# Values estimated by a neural network for real and hypothetical materials (not first-principles results)

Sr3Si2O7 [Cmc21]
functional: ML-r²SCAN
elastic constant C44: 63.5 GPa

Al2Ga3Ge2Ru7 [P-3m1]
functional: ML-r²SCAN
elastic constant C44: 95.7 GPa

Co12CeB6 [R-3m]
functional: ML-r²SCAN
elastic constant C44: 129.4 GPa

MnRh4 [I4/m]
functional: ML-r²SCAN
elastic constant C44: 163.1 GPa

Au4Ba3Si4 [P4/mmm]
functional: ML-r²SCAN
elastic constant C44: 31.4 GPa

Rh4ThSi4 [P42/nmc]
functional: ML-r²SCAN
elastic constant C44: 80.0 GPa

Mg6Ca2SrN6 [Pmmn]
functional: ML-r²SCAN
elastic constant C44: 66.7 GPa

Sr3CaGe2Pd3Au4 [Amm2]
functional: ML-r²SCAN
elastic constant C44: 22.2 GPa